Surrogate-model predictions for materials that may not exist (not calculations)

Calculations on the neutral iron vacancy (V<sub>Fe</sub>) in C<sub>5</sub>Fe<sub>4</sub> (space group Pbam, no. 55) (Fe-rich) with ML-r²SCAN yield a defect formation energy of 1.62 eV.
Calculations on the neutral oxygen vacancy (V<sub>O</sub>) in Ga<sub>2</sub>O<sub>7</sub>Ru<sub>2</sub> (space group Fd-3m, no. 227) (O-rich) with ML-r²SCAN yield a defect formation energy of 2.86 eV.
With ML-r²SCAN, we obtain for the neutral oxygen vacancy (V<sub>O</sub>) in Bi<sub>2</sub>Mn<sub>3</sub>O<sub>11</sub>Y (space group Pn-3, no. 201) (O-rich) a defect formation energy of 0.56 eV.
Calculations on a neutral N vacancy in ZnHf4N3 (space group P63/mmc) (N-rich) with ML-r²SCAN yield a defect formation energy of 3.60 eV.
With ML-r²SCAN, we obtain for the neutral lanthanum vacancy (V<sub>La</sub>) in lanthanum nickel borocarbide (LaNi<sub>2</sub>B<sub>2</sub>C) (space group I4/mmm, no. 139) (La-rich) a defect formation energy of 4.29 eV.
Calculations on the neutral hafnium vacancy (V<sub>Hf</sub>) in C<sub>6</sub>Ga<sub>2</sub>Hf<sub>9</sub> (space group P-31m, no. 162) (Hf-rich) with ML-r²SCAN yield a defect formation energy of 4.93 eV.
With ML-r²SCAN, we obtain for the neutral niobium vacancy (V<sub>Nb</sub>) in As<sub>4</sub>Nb<sub>3</sub>Th<sub>2</sub> (space group P2<sub>1</sub>/c, no. 14) (Nb-rich) a defect formation energy of 1.31 eV.
Calculations on the neutral yttrium vacancy (V<sub>Y</sub>) in O<sub>5</sub>TiY<sub>2</sub> (space group Pnma, no. 62) (Y-rich) with ML-r²SCAN yield a defect formation energy of 14.21 eV.
With ML-r²SCAN, we obtain for the neutral praseodymium vacancy (V<sub>Pr</sub>) in CdCu<sub>2</sub>Pr<sub>2</sub> (space group C2/m, no. 12) (Pr-rich) a defect formation energy of 2.35 eV.
Calculations on a neutral O vacancy in Ni4Nb2O9 (space group P-3c1) (O-rich) with ML-r²SCAN yield a defect formation energy of 4.87 eV.
With ML-r²SCAN, we obtain for the neutral strontium vacancy (V<sub>Sr</sub>) in NiPSr (space group P-62m, no. 189) (Sr-rich) a defect formation energy of 2.71 eV.
Calculations on the neutral oxygen vacancy (V<sub>O</sub>) in calcium molybdate (CaMoO<sub>4</sub>) (space group P2/c, no. 13) (O-rich) with ML-r²SCAN yield a defect formation energy of 4.35 eV.
With ML-r²SCAN, we obtain for the neutral carbon vacancy (V<sub>C</sub>) in C<sub>2</sub>ScTa<sub>2</sub> (space group C2/c, no. 15) (C-rich) a defect formation energy of 2.73 eV.
Calculations on the neutral titanium vacancy (V<sub>Ti</sub>) in O<sub>8</sub>Sr<sub>3</sub>Ti<sub>3</sub> (space group Cmmm, no. 65) (Ti-rich) with ML-r²SCAN yield a defect formation energy of 2.74 eV.
Calculations on the neutral gallium vacancy (V<sub>Ga</sub>) in Ga<sub>11</sub>In<sub>3</sub> (space group Immm, no. 71) (Ga-rich) with ML-r²SCAN yield a defect formation energy of 0.07 eV.
Calculations on the neutral sulfur vacancy (V<sub>S</sub>) in BiInS<sub>2</sub> (space group P2<sub>1</sub>/m, no. 11) (S-rich) with ML-r²SCAN yield a defect formation energy of 1.86 eV.
Calculations on the neutral oxygen vacancy (V<sub>O</sub>) in CeNiO<sub>6</sub>Te (space group P4<sub>2</sub>nm, no. 102) (O-rich) with ML-r²SCAN+U yield a defect formation energy of 2.46 eV.
With ML-r²SCAN, we obtain for the neutral lead vacancy (V<sub>Pb</sub>) in O<sub>8</sub>PbZr<sub>3</sub> (space group I-42m, no. 121) (Pb-rich) a defect formation energy of 6.51 eV.
With ML-r²SCAN, we obtain for the neutral manganese vacancy (V<sub>Mn</sub>) in MnSi<sub>2</sub>Y (space group Immm, no. 71) (Mn-rich) a defect formation energy of 1.58 eV.
With ML-r²SCAN, we obtain for the neutral germanium vacancy (V<sub>Ge</sub>) in zinc germanate (Zn<sub>2</sub>GeO<sub>4</sub>) (space group P4<sub>3</sub>22, no. 95) (Ge-rich) a defect formation energy of 9.96 eV.
With ML-r²SCAN+rVV10, we obtain for the neutral selenium vacancy (V<sub>Se</sub>) in BiLaSe<sub>3</sub> (space group Pnma, no. 62) (Se-rich) a defect formation energy of 2.21 eV.
Calculations on a neutral Hf vacancy in Be4HfN4 (space group R3m) (Hf-rich) with ML-r²SCAN yield a defect formation energy of 8.93 eV.
With ML-HSE06, we obtain for the neutral sulfur vacancy (V<sub>S</sub>) in Pb<sub>2</sub>S<sub>4</sub>Th (space group I-42d, no. 122) (S-rich) a defect formation energy of 3.01 eV.
Calculations on the neutral oxygen vacancy (V<sub>O</sub>) in lutetium pyrosilicate (Lu<sub>2</sub>Si<sub>2</sub>O<sub>7</sub>) (space group P4<sub>1</sub>2<sub>1</sub>2, no. 92) (O-rich) with ML-r²SCAN yield a defect formation energy of 6.04 eV.